ML estimates for real and hypothetical materials (not first-principles results):

When rhombohedral La<sub>2</sub>N<sub>4</sub>OSi<sub>2</sub> (R3c) is calculated with ML-r2SCAN meta-GGA, the shear modulus is 73 GPa.
We ran ML-r2SCAN meta-GGA on Ca3Ta5NiGe3Au9 (C2/m) and found that its predicted energy band gap is 0.00 eV.
We ran ML-r2SCAN meta-GGA on orthorhombic Ir<sub>3</sub>Y<sub>2</sub>Zr (Cmmm) and found that its ħω_p is 4.98 eV.
When the (11-20) face of rhombohedral Pt<sub>3</sub>Sn<sub>4</sub>Ta<sub>6</sub>W<sub>6</sub> (R-3m) is calculated with ML-r2SCAN meta-GGA, the E<sub>surf</sub> is 2.41 J m-2.